The following values are all machine-learning estimates of the named functional's results, rather than calculations or measurements. Some random noise has been added.

If you need the binding energy (positive means attraction) for neutral pair from neutral constituents for a Cr interstitial adjacent to a Ti interstitial in h-boron nitride (No. 194), ML-predicted HSE06 hybrid DFT gives 1.85 eV.
For a system consisting of the Ta interstitial adjacent to O-site Si (Taᵢ–Si_O) in anatase TiO₂, the ML-predicted HSE06 hybrid DFT binding energy (positive if they attract) (between neutral defects) is -0.2 eV.
As for a complex of substitutional bismuth on the selenium site and substitutional ruthenium on the zinc site in zinc blende ZnSe (F4̄3m), the complex binding energy for neutral pair from neutral constituents (isolated defects minus complex) with ML-predicted HSE06 hybrid DFT comes out at about 2.38 eV.
For a complex of Cu in an interstitial position and substitutional Bi on the Hf site (Cu_i–Bi_Hf) in monoclinic hafnium oxide, the ML-predicted HSE06 hybrid DFT pairing energy (neutral defects, isolated defects minus complex) is 1.66 eV.
Note on a complex of interstitial gold and interstitial molybdenum in 4H-SiC (P6_3mc, #186): association energy (neutral pair from neutral constituents, positive = bound) with ML-predicted HSE06 hybrid DFT is 2.5 eV.
Checked the ML-predicted HSE06 hybrid DFT binding energy (positive if they attract) (between neutral defects) for the Pt–Ta complex (Pt(i)–Ta(Hf)) in hafnon (hafnium(IV) silicate) and got about 1.00 eV.
